Crystal	Symmetry	Method	Average ħω_LO [meV]
Ba2Sc(BO3)2Cl	P21/m	ML-r²SCAN	46.3